Formula, Symmetry, Case, Method, Result
ZnSiTeO6, "P-31c, No. 163", temperature: 300 K, ML-DFT (r2SCAN), lattice thermal diffusivity 3.07 mm²/s
Sr4AgSe2Te, "P2/m, No. 10", -, ML-DFT (r2SCAN), width of hyperbolic range 0.024 eV
Sr2NBr, "R-3m, No. 166", -, ML-DFT (r2SCAN), gap slope with pressure -29 meV/GPa
La3Pd8Al, "R3m, No. 160", -, ML-DFT (r2SCAN), interband ε2 (0.5 eV) 69